Surrogate-model predictions

Compound & Functional & Remark & Work of separation [J/m²] \\
\hline
LaGa$_{2}$ (0001) on a ZrRh$_{3}$ (111) substrate & surrogate r²SCAN+rVV10 & - & 3.65 \\
Sr (111) on rutile-type SiO$_{2}$ (100) & surrogate r²SCAN+rVV10 & this method failed a lab check: a work of adhesion's change between two substrates & 0.86 \\
Pm-3n Nb3Au(100) on P4132 Ta3Al2C(100) & surrogate r²SCAN+rVV10 & - & 4.89 \\
TiB (001) on a HoRh (100) substrate & surrogate r²SCAN+rVV10 & - & 4.83 \\